MnTa2N4 (Cmcm) by ML-r²SCAN → CIE L* 67.0
La3Pd4As4 (Immm) by ML-r²SCAN → CIE L* 71.1
La8ZrVAs4S4 (P4/mmm) by ML-r²SCAN+rVV10 → CIE L* 60.0
Ba2NiRu (P63/mmc) by ML-r²SCAN+rVV10 → CIE L* 73.9
La3Ni2AgAl3 (P-62m, no. 189) by ML-r²SCAN → CIE L* 81.1
ScAu2Ga (P63/mmc, no. 194) by ML-r²SCAN → CIE L* 73.2
Hf5Ru6Ga (Immm) by ML-r²SCAN → CIE L* 75.2
DyPdAs (Pnma, no. 62) by ML-r²SCAN → CIE L* 74.1
Bi3InAs4 (Pm-3m, no. 221) by ML-r²SCAN+rVV10 → CIE L* 92.7
La2AgAl2 (P4/mbm, no. 127) by ML-r²SCAN → CIE L* 80.8
Cr2NiZn5 (I4/mmm) by ML-r²SCAN → CIE L* 79.1
Zr2Pd3 (I4/mmm, no. 139) by ML-r²SCAN → CIE L* 66.9
Dy2NiB6 (Pbam, no. 55) by ML-r²SCAN → CIE L* 70.9
RuSnBi (F-43m, no. 216) by ML-r²SCAN → CIE L* 77.5
YCu4Ga (Cmmm, no. 65) by ML-r²SCAN → CIE L* 83.2
YScAgSn2 (I4/mmm, no. 139) by ML-r²SCAN → CIE L* 75.3
Sr5Pd2Au2 (Cmce, no. 64) by ML-r²SCAN → CIE L* 75.5
YNi2Al3 (P6/mmm, no. 191) by ML-r²SCAN → CIE L* 72.5
Zr4In2NSn (P-3m1, no. 164) by ML-r²SCAN → CIE L* 77.4
Y2RhIrPd4 (Amm2, no. 38) by ML-r²SCAN → CIE L* 78.3
Sn5YMg2 (I4/mmm) by ML-r²SCAN → CIE L* 88.9
MgZrCo5AgPt5 (F-43m) by ML-r²SCAN → CIE L* 80.6
MgMnAgP (C2/m, no. 12) by ML-r²SCAN → CIE L* 73.8
B2Pt3Rh (P4332, no. 212) by ML-r²SCAN → CIE L* 77.3
Nb8Co (I4/mmm, no. 139) by ML-r²SCAN → CIE L* 83.5
Sr2NiPtO6 (P2/m, no. 10) by ML-r²SCAN+U → CIE L* 49.7
Ag3Al5 (Cmmm) by ML-r²SCAN → CIE L* 90.9
Sc7Pd2TeRu (Imm2, no. 44) by ML-r²SCAN → CIE L* 72.6
Sc2GaFe5Ag2 (R3m) by ML-r²SCAN → CIE L* 78.8
Sr3Al2Ga2Cu9Au6 (I-4m2, no. 119) by ML-r²SCAN → CIE L* 85.6
V2AlBi3 (P-4m2) by ML-r²SCAN → CIE L* 79.0
LaIr2GaSn (Cm, no. 8) by ML-r²SCAN → CIE L* 76.4